# ML estimates for real and hypothetical materials

ML-HSE06 on a learned potential's paths run on BeO₅Ti₂ (Cmcm, No. 63), Be vacancy hopping, ion charge: 2, path: the easiest finished: migration energy barrier = 1.2 eV
ML-r2SCAN on a learned potential's paths run on Gd₂MgS₄ (Fd3̄m, No. 227), S vacancy hopping, ion charge: -2, path: the easiest finished: migration energy barrier = 1.0 eV
ML-r2SCAN on a learned potential's paths run on O₆SbScTi (P4/nmm, No. 129), O vacancy hopping, ion charge: -2, path: the easiest finished: migration energy barrier = 1.1 eV
ML-r2SCAN on a learned potential's paths run on B₁₂O₁₉Sr (P6₃/mmc, No. 194), O vacancy hopping, ion charge: -2, path: the easiest finished: migration energy barrier = 1.2 eV
ML-r2SCAN on a learned potential's paths run on C₄Ga₄Hf (P3̄m1, No. 164), Ga vacancy hopping, path: the easiest finished: migration energy barrier = 1.3 eV
ML-r2SCAN+rVV10 on a learned potential's paths run on CdBeSe2 (R3m), Be migration by the vacancy mechanism, charge: 2, path: the easiest finished: migration energy barrier = 1.2 eV
ML-r2SCAN on a learned potential's paths run on AgBiPt₄ (C2/m, No. 12), Pt vacancy hopping, path: the easiest finished: migration energy barrier = 1.2 eV
ML-r2SCAN on a learned potential's paths run on P₄Rh₇Te₄ (C2/m, No. 12), Te vacancy hopping, path: the easiest finished: migration energy barrier = 1.7 eV
ML-HSE06 on a learned potential's paths run on zincblende BeO, Be vacancy hopping, ion charge: 2, path: the easiest finished: migration energy barrier = 1.6 eV
ML-HSE06 on a learned potential's paths run on KO₆Si₂V (Pnma, No. 62), Si vacancy hopping, ion charge: 1, path: the easiest finished: migration energy barrier = 2.2 eV
ML-HSE06 on a learned potential's paths run on GaN₃Sr₃ (Cm, No. 8), diffusion of interstitial Sr, ion charge: 2, path: the easiest finished: migration energy barrier = 0.5 eV
ML-r2SCAN on a learned potential's paths run on Ga₃Pd₂Yb (P6/mmm, No. 191), Ga vacancy hopping, path: the easiest finished: migration energy barrier = 0.6 eV
ML-r2SCAN on a learned potential's paths run on GeO₈Pt₂Ru (Immm, No. 71), O vacancy hopping, path: the easiest finished: migration energy barrier = 2.0 eV
ML-r2SCAN on a learned potential's paths run on AlIn₇O₁₂ (C2/c, No. 15), O vacancy hopping, ion charge: -2, path: the easiest finished: migration energy barrier = 1.0 eV
ML-HSE06 on a learned potential's paths run on Mn₂S₅Sc₂ (P2/m, No. 10), diffusion of interstitial Mn, ion charge: 1, path: the easiest finished: migration energy barrier = 1.1 eV
ML-r2SCAN on a learned potential's paths run on OSr (P6₃mc, No. 186), O vacancy hopping, ion charge: -2, path: the easiest finished: migration energy barrier = 1.1 eV
ML-HSE06 on a learned potential's paths run on CdGa₂O₄ (P2₁/m, No. 11), Cd vacancy hopping, ion charge: 2, path: the easiest finished: migration energy barrier = 0.7 eV
ML-HSE06 on a learned potential's paths run on Cu₂MgS₄Ti (I4̄2m, No. 121), diffusion of interstitial S, path: the easiest finished: migration energy barrier = 0.6 eV
ML-HSE06 on a learned potential's paths run on AlO₆Y₃ (Cmc2₁, No. 36), Y vacancy hopping, ion charge: 3, path: the easiest finished: migration energy barrier = 2.0 eV
ML-r2SCAN on a learned potential's paths run on Ag₂P₂Th (P3̄m1, No. 164), Th vacancy hopping, ion charge: 2, path: the easiest finished: migration energy barrier = 2.5 eV
ML-HSE06 on a learned potential's paths run on MgO (P4/nmm, No. 129), O vacancy hopping, ion charge: -2, path: the easiest finished: migration energy barrier = 1.6 eV
ML-r2SCAN on a learned potential's paths run on CoOSbSe₂Sr (P2₁/m, No. 11), Co vacancy hopping, ion charge: 1, path: the easiest finished: migration energy barrier = 1.0 eV
ML-HSE06 on a learned potential's paths run on NpS₈TaTl₆ (I4̄3m, No. 217), diffusion of interstitial Tl, ion charge: 1, path: the easiest finished: migration energy barrier = 0.2 eV
ML-HSE06 on a learned potential's paths run on Al₂N₄Sr₃ (C2/c, No. 15), Sr vacancy hopping, ion charge: 2, path: the easiest finished: migration energy barrier = 1.0 eV